# Approximate values from a learned model for materials that may not exist (not simulated directly)

With ML-r2SCAN+rVV10, we obtain for Co₃Ta(H₂SeO₃)₈·4H₂O (space group P1, No. 1) a heat of formation of -1.04 eV atom⁻¹.

Calculations on MgCrBO₄ (space group Pnma, No. 62) with ML-r2SCAN+U yield a heat of formation of -2.75 eV atom⁻¹.

Calculations on Pd₄Ru₃Hf (space group I4/mmm, No. 139) with ML-r²SCAN yield a heat of formation of -0.18 eV atom⁻¹.

Calculations on Au4Zn3Al (space group I4/mmm) with ML-r²SCAN yield a heat of formation of -0.24 eV atom⁻¹.

Calculations on Co₅Au₂Cr₆ (space group I4/mmm, No. 139) with ML-r²SCAN yield a heat of formation of 0.13 eV atom⁻¹.

With ML-r2SCAN+rVV10, we obtain for La2MgSn (space group P4/mmm) a heat of formation of -0.51 eV atom⁻¹.

With ML-r²SCAN, we obtain for Zr₆Sc₃In₃O₁₆ (space group C2, No. 5) a heat of formation of -3.17 eV atom⁻¹.

With ML-r2SCAN+U, we obtain for BaThV2O8 (space group I-4) a heat of formation of -3.16 eV atom⁻¹.

Calculations on Ba₂₁Ca₁₀Sc₅ (space group Cmmm, No. 65) with ML-r²SCAN yield a heat of formation of 0.06 eV atom⁻¹.

Calculations on ZnEr₂O₄ (space group Fd-3m, No. 227) with ML-r2SCAN+rVV10 yield a heat of formation of -3.18 eV atom⁻¹.

With ML-r²SCAN, we obtain for BaSnB₂Se₆ (space group P1, No. 1) a heat of formation of -0.71 eV atom⁻¹.

With ML-r²SCAN, we obtain for Co2Rh3Ir3 (space group P-4m2) a heat of formation of 0.01 eV atom⁻¹.